# A fitted model's guesses (not simulated directly)

| crystal | symmetry | theory | shear modulus [GPa] |
|---|---|---|---|
| platinum(II) sulfide (PtS) | Pca21 | ML-DFT (r2SCAN) | 51 |
| Ba8Ag2In | C2/m | ML-DFT (PBEsol) | 6.7 |